ML-r²SCAN gives Cu₂MnGeSe₂S₂ (space group C2, no. 5) (for T = 300 K) a tunnelling percent of conductivity of 2.

ML-r²SCAN+rVV10 predicts that Mg₂Cu₃Sb₂Br₁₂F₈ (space group P-1, no. 2) (for T = 300 K) has a tunnelling percent of conductivity of 25.

ML-r²SCAN gives Be₂BiYO₆ (space group P2₁/c, no. 14) (for T = 300 K) a tunnelling percent of conductivity of 10.

ML-r²SCAN gives Mg₄TbO(LaO₃)₃ (space group Cm, no. 8) (for T = 300 K) a tunnelling percent of conductivity of 28.

ML-r²SCAN predicts that Ca₄Hf₃SnO₁₂ (space group P-1, no. 2) (for T = 300 K) has a tunnelling percent of conductivity of 13.

ML-r²SCAN predicts that Cs₆Rb₄Zn₅Se₁₀O₃₀ (space group P-3m1, no. 164) (for T = 300 K) has a tunnelling percent of conductivity of 38.

ML-r²SCAN predicts that TbZn₃B₃O₉ (space group P-1, no. 2) (for T = 300 K) has a tunnelling percent of conductivity of 15.

ML-r²SCAN+U gives TlMnF₃ (space group P2₁/m, no. 11) (for T = 300 K) a tunnelling percent of conductivity of 35.

ML-r²SCAN gives CaMgCuH5 (space group Ama2) (at 300 K) a tunnelling percent of conductivity of 12.

ML-r²SCAN+U gives Nd7Ta2CuCl7O13 (space group P-1) (at 300 K) a tunnelling percent of conductivity of 21.

ML-r²SCAN predicts that Ca₂TaAgRh₂O₈ (space group Imma, no. 74) (for T = 300 K) has a tunnelling percent of conductivity of 15.

ML-r²SCAN predicts that Hg₂GaGd₃Te₈ (space group R-3m, no. 166) (for T = 300 K) has a tunnelling percent of conductivity of 19.

ML-r²SCAN+rVV10 gives HgBi₂SnSeS₃ (space group P1, no. 1) (for T = 300 K) a tunnelling percent of conductivity of 23.

ML-r²SCAN+U gives Lu2MnAlO5 (space group R3c) (at 300 K) a tunnelling percent of conductivity of 5.

ML-r²SCAN+U gives CaBaW₂O₈ (space group P1, no. 1) (for T = 300 K) a tunnelling percent of conductivity of 24.

ML-r²SCAN gives RbHoSe₂ (space group Ccce, no. 68) (for T = 300 K) a tunnelling percent of conductivity of 4.

ML-r²SCAN gives Sr₃Ga₃NbTi₂O₁₄ (space group P2₁, no. 4) (for T = 300 K) a tunnelling percent of conductivity of 35.

ML-r²SCAN+rVV10 predicts that Ba₂InYS₅ (space group Cmc2₁, no. 36) (for T = 300 K) has a tunnelling percent of conductivity of 6.

ML-r²SCAN gives Co2MoO4(SeO3) (space group P21) (at 300 K) a tunnelling percent of conductivity of 19.

ML-r²SCAN+rVV10 predicts that CdAu₂SiS₄ (space group I-42d, no. 122) (for T = 300 K) has a tunnelling percent of conductivity of 16.

ML-r²SCAN gives SrZn3Sn4O12 (space group Im-3) (at 300 K) a tunnelling percent of conductivity of 12.

ML-r²SCAN predicts that K₃GaB₄O₉ (space group P2₁/m, no. 11) (for T = 300 K) has a tunnelling percent of conductivity of 24.

ML-r²SCAN predicts that Li₃LuSb₂O₈ (space group P1, no. 1) (for T = 300 K) has a tunnelling percent of conductivity of 11.

ML-r²SCAN+rVV10 predicts that Cs2AgNbS4 (space group Fddd) (at 300 K) has a tunnelling percent of conductivity of 24.